README: all listed values are machine-learned estimates of what the stated method would give and should not be cited as calculations or measurements. Some random noise has been added.

For reference, the surrogate hybrid DFT (HSE06) binding energy (positive if they attract) (between neutral defects) for Na incorporated on the Ge sublattice paired with interstitial H in zincblende SiGe (F4̄3m, compositionally ordered alloy) is 2.58 eV.
With surrogate hybrid DFT (HSE06), the binding energy of the complex (neutral pair from neutral constituents, positive = bound) for a pair made of Zn-site Ge and Zn-site Na in monoclinic GaInO4Zn (P2/m, No. 10, alloy in an ordered configuration) is about 3.21 eV.
The value we adopt for the surrogate DFT (r2SCAN) relaxed separation work (lower of the values for leaving the impurity on the film or on the substrate) of In(101)/LiF(001) with a sheet density of 5.4e14 N atoms per cm² between film and substrate (remark: not checked against measurements) is 0.22 J/m².
Q: What is the surrogate r2SCAN+rVV10 work of separation (relaxed, with the impurity staying on whichever surface gives the lower energy) for a layer of Cu(111) on a substrate of ε-TaN-type TaN(11-20) with Mn at an areal density of 12.8 nm^-2 sandwiched between them (remark: this method has passed no lab check, and failed one on pairs that react)? A: 3.63 J/m².
Surrogate hybrid DFT (HSE06) | the Mg_Si–Na_Ge pair in zinc-blende Si0.5Ge0.5 (F-43m, No. 216, ordered alloy) | E_bind for neutral pair from neutral constituents (energy released on pairing) | 2.06 eV
The value we adopt for the surrogate hybrid DFT (HSE06) binding energy (neutral pair from neutral constituents, positive = bound) of a Cr–Ru defect pair (Cr_{Cu}–Ruᵢ) in cuprite dicopper oxide is 2.3 eV.
[surrogate hybrid DFT (HSE06)] The E_b for neutral defects (positive if bound) for Be on Hf's site next to vanadium on Hf's site in HfSiO4 (I41/amd) is 5.4 eV.
Surrogate hybrid DFT (HSE06) predicts the total association energy (energy released when the vacancy and all dopants come together, all species neutral) for the dopant-decorated vacancy S3AsV in diamond-cubic germanium (Fd-3m) to be about 8.02 eV.
We report the surrogate hybrid DFT (HSE06) pair binding energy (positive means attraction) for neutral pair from neutral constituents for a complex of a W interstitial defect and substitutional Ca in diamond cubic Si as 2.3 eV.
We consider the nearest-neighbour pair of a single Zr atom replacing Mo and a vacancy on the Se sublattice in ML MoSe2 (remark: all defects neutral), for which the surrogate hybrid DFT (HSE06) pair binding energy is 1.87 eV.
Turning to the hafnium-zirconium pair (Hf_Ti–Zrᵢ) in tetragonal STO (I4/mcm, tetragonal), the surrogate hybrid DFT (HSE06) binding energy (neutral pair from neutral constituents, energy cost of separating the pair) amounts to about 0.58 eV.
If surrogate hybrid DFT (HSE06) is used for the (Bi_C + Ga_C) complex in carbon (Fd3̄m), the resulting complex binding energy (positive means attraction) for neutral pair from neutral constituents is about 3.32 eV.
